Task: estimate the ML-r2SCAN+rVV10 result for RuO$_{2}$(100) on Sb$_{2}$S$_{3}$(100) (remark: this method failed a lab check).
Answer: work of separation 0.64 J m-2

Task: estimate the ML-r2SCAN+rVV10 result for I4/mmm TiAl3(112) on P63mc CuBr(11-20) (remark: this method failed a lab check).
Answer: work of separation 1.27 J m-2

Task: estimate the ML-r2SCAN+rVV10 result for CaTiO$_{3}$(001) on Nb$_{3}$S$_{4}$(10-10) (remark: this method failed a lab check).
Answer: work of separation 1.45 J m-2

Task: estimate the ML-r2SCAN+rVV10 result for RbI(100) on BaBiO$_{3}$(20-1) (remark: this method failed a lab check).
Answer: work of separation 0.39 J m-2

Task: estimate the ML-r2SCAN+rVV10 result for V$_{2}$O$_{5}$(001) on GdSb(100) (remark: this method failed a lab check).
Answer: work of separation 1.59 J m-2

Task: estimate the ML-r2SCAN+rVV10 result for Pd$_{7}$Se$_{4}$(100) on BaSnO$_{3}$(110) (remark: this method failed a lab check).
Answer: work of separation 1.25 J m-2

Q: What does ML-r2SCAN+rVV10 give for CuGaSe$_{2}$(110) on GeSb$_{2}$Te$_{4}$(0001) (remark: this method failed a lab check)?
A: The work of separation is 0.27 J m-2.

Task: estimate the ML-r2SCAN+rVV10 result for RuSi(110) on VN(100) (remark: this method failed a lab check).
Answer: work of separation 2.11 J m-2

Task: estimate the ML-r2SCAN+rVV10 result for Li$_{3}$NbO$_{4}$(100) on Cu$_{2}$ZnGeSe$_{4}$(001) (remark: this method failed a lab check).
Answer: work of separation 0.55 J m-2

Q: What does ML-r2SCAN+rVV10 give for YNiSb(110) on rhombohedral Al$_{2}$O$_{3}$(0001) (remark: this method failed a lab check)?
A: The work of separation is 1.62 J m-2.

Task: estimate the ML-r2SCAN+rVV10 result for Ti$_{3}$AlC(100) on Mg$_{2}$NF(001) (remark: this method failed a lab check).
Answer: work of separation 2.33 J m-2

Q: What does ML-r2SCAN+rVV10 give for YGe(001) on PtSn(10-10) (remark: this method failed a lab check)?
A: The work of separation is 1.80 J m-2.

Q: What does ML-r2SCAN+rVV10 give for BaO(100) on CuBSe$_{2}$(110) (remark: this method failed a lab check)?
A: The work of separation is 0.34 J m-2.

Q: What does ML-r2SCAN+rVV10 give for Ca(111) on SiB$_{3}$(010) (remark: this method failed a lab check)?
A: The work of separation is 2.45 J m-2.

Q: What does ML-r2SCAN+rVV10 give for P63/mmc CuScO2(11-20) on P4mm PbTiO3(100) (remark: this method failed a lab check)?
A: The work of separation is 1.67 J m-2.

Q: What does ML-r2SCAN+rVV10 give for SnWO$_{4}$(010) on VTc(111) (remark: this method failed a lab check)?
A: The work of separation is 2.35 J m-2.

Q: What does ML-r2SCAN+rVV10 give for I-4 Ni3P(110) on P-4m2 InGaSb2(100) [zincblende (110)] (remark: this method failed a lab check)?
A: The work of separation is 1.41 J m-2.

Q: What does ML-r2SCAN+rVV10 give for Fm-3m HfN(100) on I-42m Cu2HgGeS4(110) (remark: this method failed a lab check)?
A: The work of separation is 2.06 J m-2.

Task: estimate the ML-r2SCAN+rVV10 result for Th$_{2}$N$_{2}$Te(102) on SrNb$_{2}$O$_{6}$(010) (remark: this method failed a lab check).
Answer: work of separation 1.28 J m-2

Q: What does ML-r2SCAN+rVV10 give for ScB$_{2}$(10-11) on AcH$_{2}$(111) (remark: this method failed a lab check)?
A: The work of separation is 1.76 J m-2.

Q: What does ML-r2SCAN+rVV10 give for BaNbO$_{3}$(100) on CaGeN$_{2}$(110) (remark: this method failed a lab check)?
A: The work of separation is 2.12 J m-2.

Q: What does ML-r2SCAN+rVV10 give for P-6m2 ZrTe(10-11) on Fm-3m TiC(100) (remark: this method failed a lab check)?
A: The work of separation is 2.29 J m-2.

Q: What does ML-r2SCAN+rVV10 give for Pb$_{2}$ZrTiO$_{6}$(110) [perovskite (100)] on PbF$_{4}$(001) (remark: this method failed a lab check)?
A: The work of separation is 1.11 J m-2.

Task: estimate the ML-r2SCAN+rVV10 result for Cu$_{2}$ZnSnS$_{4}$(100) on hexagonal BN(0001) (remark: this method failed a lab check).
Answer: work of separation 0.20 J m-2

Task: estimate the ML-r2SCAN+rVV10 result for ThTe(110) on Bi$_{2}$Te$_{2}$Se(0001) (remark: this method failed a lab check).
Answer: work of separation 1.09 J m-2

Task: estimate the ML-r2SCAN+rVV10 result for Te$_{3}$SeO$_{8}$(001) on SrIn$_{2}$O$_{4}$(001) (remark: this method failed a lab check).
Answer: work of separation 0.75 J m-2

Task: estimate the ML-r2SCAN+rVV10 result for TaRu(110) on CaS(100) (remark: this method failed a lab check).
Answer: work of separation 1.43 J m-2

Task: estimate the ML-r2SCAN+rVV10 result for BP(100) on monoclinic HfZrO$_{4}$(001) [ferroelectric hafnia (100)] (remark: this method failed a lab check).
Answer: work of separation 2.39 J m-2

Task: estimate the ML-r2SCAN+rVV10 result for Au(111) on Ba$_{2}$NF(0001) (remark: this method failed a lab check).
Answer: work of separation 1.04 J m-2

Q: What does ML-r2SCAN+rVV10 give for CoGa$_{3}$(111) on BaGeO$_{3}$(001) (remark: this method failed a lab check)?
A: The work of separation is 0.81 J m-2.

Q: What does ML-r2SCAN+rVV10 give for BeO(10-10) on YGe$_{3}$(010) (remark: this method failed a lab check)?
A: The work of separation is 1.37 J m-2.

Task: estimate the ML-r2SCAN+rVV10 result for Bi$_{2}$Te$_{3}$(0001) on MgCN$_{2}$(01-12) (remark: this method failed a lab check).
Answer: work of separation 0.26 J m-2